Learned estimates of DFT results for possibly hypothetical materials:

When the LaGaO₃ (100)/Bi₂O₃ (111̄) heterojunction is calculated with ML-r²SCAN+rVV10 with HSE06 band edges, the valence band step from Bi₂O₃ to LaGaO₃ is -1.38 eV.